Crystal	Space group	System	Method	Result
Sc5SiC2S2	P31m	-	ML-DFT (r2SCAN)	estimated Eg 0.0 eV
Ag8Zn2Al	C2/m	Ag and Al on each other's sites, charge: 0	ML-DFT (r2SCAN)	close anti-site pair energy 0.0 eV
Ba3Ti2O7	Fmm2	-	ML-DFT (r2SCAN)	isotopically pure average lattice thermal conductivity at 300 K (r2SCAN, BTE) 4 W/(m K)
interface between LaS and Ga2AsSb(110)	-	-	ML-DFT (r2SCAN)	interfacial energy 0.5 J m⁻²